# A fitted model's guesses for possibly hypothetical materials (not calculations)

Crystal & Symmetry & Functional & Rigidity modulus [GPa] \\
\hline
Eu$_3$AsTe$_3$ & I4$_1$32 & ML-r2SCAN+rVV10 & 17 \\
ScGa5Ir3Pd3 & Immm & ML-r2SCAN & 66 \\
Fe$_7$F$_{16}$ & C2/m & ML-r2SCAN+U & 32 \\
Ca(BrO$_3$)$_2$ & Fdd2 & ML-r2SCAN & 18 \\